Neural-network predictions for real and hypothetical materials:

When Nb3V8Ga in P3m1 is calculated with ML-r²SCAN, the cohesive energy is 5.01 eV per atom.
We ran ML-r2SCAN+rVV10 on magnesium dimolybdate (MgMo$_2$O$_7$) in I4mm and found that its cohesive energy is 5.59 eV per atom.
We ran ML-r²SCAN on TiNbMoAl in F$\bar{4}$3m and found that its cohesive energy is 5.37 eV per atom.
When Au$_2$MoBr$_6$ in C2/m is calculated with ML-r2SCAN+rVV10, the cohesive energy is 2.87 eV per atom.
When AuTaSbS5 in Pm is calculated with ML-r2SCAN+rVV10, the cohesive energy is 4.35 eV per atom.
When Ba2YbCu3O7 in Pmmm is calculated with ML-r²SCAN, the cohesive energy is 4.94 eV per atom.
We ran ML-r²SCAN on Zr6NSb in P63/mmc and found that its cohesive energy is 5.88 eV per atom.
When WAuIn in F-43m is calculated with ML-r²SCAN, the cohesive energy is 4.18 eV per atom.
When Hf$_2$Rh$_3$Au$_3$ in R32 is calculated with ML-r²SCAN, the cohesive energy is 5.56 eV per atom.
We ran ML-r²SCAN on Zr$_8$Sc$_4$Ga$_3$N$_{15}$ in P4$_2$/mnm and found that its cohesive energy is 6.42 eV per atom.
We ran ML-r²SCAN on BaCaAu$_2$Si$_2$ in P$\bar{3}$m1 and found that its cohesive energy is 4.08 eV per atom.
We ran ML-r²SCAN on LaGaTeO6 in P312 and found that its cohesive energy is 5.12 eV per atom.
We ran ML-r²SCAN on La$_3$HfYAs$_5$ in R$\bar{3}$m and found that its cohesive energy is 5.40 eV per atom.
We ran ML-r²SCAN on SrMnAl$_5$Pd$_4$Pt in Imm2 and found that its cohesive energy is 4.54 eV per atom.
When NaCd$_2$(SeO$_3$)$_2$(OH) in P2$_1$/c is calculated with ML-r²SCAN, the cohesive energy is 3.60 eV per atom.
We ran ML-r²SCAN on Ba$_4$Sr$_3$CaRh$_8$Au$_8$ in R3 and found that its cohesive energy is 4.08 eV per atom.